Neural-network predictions for possibly hypothetical materials (not calculations):

Crystal, Space group, Case, Method, Hybrid-DFT (HSE06) adsorption energy for *O [eV]
Ga4As3P, "I-42m, #121", (102)-oriented surface, an ML model of the study of adsorption in HSE06 (starting from r2SCAN+rVV10's structures), 1.0